| compound | space group | method | cohesive energy per atom [eV/atom] |
|---|---|---|---|
| PtIn3 | P4/nmm | ML-r²SCAN | 3.55 |